Estimates, from a fitted model

# ML-estimated band gap [eV]; ML-estimated melting point [K]; ML-estimated Debye temperature [kelvins]; ML-estimated energy of formation [eV/atom]
ZnGeP₁.₈₄As₀.₁₆: 1.92, 1300, 419, -0.27
EuCu₁.₉Ag₀.₁GeSe₄: 1.86, 1100, 215, -0.8
InMgBrO₂: 3.79, 1700, 315, -2.1
InSb2: 0.33, 670, 181, -0.09
Cl₈K₂Mg₃: 7.41, 820, 257, -2.3
Ag₂SnSrS₂Se₂: 1.44, 1100, 178, -0.8
NiO₂S₂N₂: 2.39, 700, 303, -0.37
Ag₁₂As₄S₁₃ (I4̄3m): 2.05, 760, 140, -0.16
ZrLa₂Se₅ (Pnma): 1.18, 1800, 248, -2.0
Co₀.₁₃As₂Ru₀.₈₇: 0.64, 1400, 433, -0.36
SrTa2In2O9: 4.15, 1900, 397, -2.8
CrSr₂S₄: 1.09, 1400, 278, -1.7
Rb₀.₅₄K₀.₄₆Mo₆I₁₃: 1.67, 790, 113, -0.52
Bi1.96Sb0.04Te3: 0.17, 860, 161, -0.16
PbSnSe₂: 0.23, 1200, 184, -0.46
BGa₀.₂In₀.₈O₄Sr: 4.16, 1700, 420, -2.7
Al₂SrSiSe₆: 3.16, 1200, 239, -1.2
AgBr₀.₁Cl₀.₉: 3.02, 700, 155, -0.63
SnK₂I₅Cl: 1.60, 660, 112, -1.1
KAg2BiS3: 1.55, 940, 172, -0.51
CsNbSe2S7: 1.77, 800, 183, -0.65
Li₇N₂I₀.₉Br₀.₁: 2.74, 1100, 435, -0.69
SnBa₃Rb₆S₇: 2.88, 1200, 180, -1.6
Ni0.99Zn0.01F2: 6.20, 1500, 464, -2.3
ScKCs₂Br₆: 4.23, 1000, 144, -2.1
TbRbSe₄: 1.69, 1200, 203, -1.3
MgBa₈B₆N₁₂: 3.12, 1500, 279, -1.2
Zn₀.₉₂Mn₀.₀₈Te: 2.29, 1300, 214, -0.58
MgCrTeO6: 1.74, 1500, 559, -2.0
WS₂.₉Se₀.₁: 1.68, 960, 199, -0.49
Cs₂FeO₄ (cesium ferrate): 2.03, 940, 190, -1.5
Mn2CoAg2(SeO)2: 1.10, 1200, 205, -0.9